Compound & Symmetry & Theory & Optical anisotropy Δn in the long-wavelength limit \\
\hline
monoclinic Ga$_{4}$Fe$_{2}$O$_{9}$ & C2/c, monoclinic & ML-r2SCAN+U shifted to the HSE06 gap & 0.06 \\
tetragonal ordered Cs$_{0.5}$Rb$_{0.5}$YCr$_{2}$O$_{8}$ & P4/mmm, tetragonal & ML-r2SCAN shifted to the HSE06 gap & 0.023 \\
K4IBr3 & Cmmm & ML-r2SCAN shifted to the HSE06 gap+SOC & 0.0012 \\
orthorhombic SnSb$_{2}$O$_{5}$ & Pnma, orthorhombic & ML-r2SCAN+rVV10 shifted to the HSE06 gap & 0.10 \\
hexagonal K$_{3}$As & P6$_{3}$/mmc, hexagonal & ML-r2SCAN+rVV10 shifted to the HSE06 gap & 0.11 \\
tetragonal Ca$_{5}$OS$_{4}$ & I4, tetragonal & ML-r2SCAN+rVV10 shifted to the HSE06 gap & 0.004 \\
triclinic Al$_{7}$YB$_{6}$O$_{18}$ & P$\bar{1}$, triclinic & ML-r2SCAN+U shifted to the HSE06 gap & 0.07 \\
trigonal Mg$_{3}$SrSbAs$_{3}$P$_{2}$ & P3, trigonal & ML-r2SCAN+rVV10 shifted to the HSE06 gap & 0.3 \\
monoclinic ThK$_{2}$Cl$_{6}$ & P2$_{1}$/c, monoclinic & ML-r2SCAN+rVV10 shifted to the HSE06 gap & 0.008 \\
orthorhombic Mn$_{2}$HPO$_{3}$F$_{2}$ & Pnma, orthorhombic & ML-r2SCAN+U shifted to the HSE06 gap & 0.019 \\
K4CdCl6 & R-3c & ML-r2SCAN+rVV10 shifted to the HSE06 gap & 0.005 \\
monoclinic K$_{2}$Rb$_{2}$AsSe$_{4}$ & C2/m, monoclinic & ML-r2SCAN+rVV10 shifted to the HSE06 gap & 0.20 \\
trigonal MgNaTlF$_{6}$ & P312, trigonal & ML-r2SCAN shifted to the HSE06 gap & 0.020 \\
trigonal ZnSrBaO$_{6}$ & P312, trigonal & ML-r2SCAN shifted to the HSE06 gap & 0.15 \\
orthorhombic Sn$_{7}$UK$_{15}$I$_{20}$Br$_{28}$ & Pna2$_{1}$, orthorhombic & ML-r2SCAN+rVV10 shifted to the HSE06 gap & 0.04 \\
triclinic ZrCO$_{4}$ & P$\bar{1}$, triclinic & ML-r2SCAN shifted to the HSE06 gap+SOC & 0.16 \\